Properties predicted by machine learning for materials that may not exist

BiSiF7 (P21, no. 4) | ML-DFT (r2SCAN) | energy of formation -3.07 eV/atom
Bi12Y10La8Te5O40 (Pmm2, no. 25) | ML-r²SCAN+rVV10 | energy of formation -2.71 eV/atom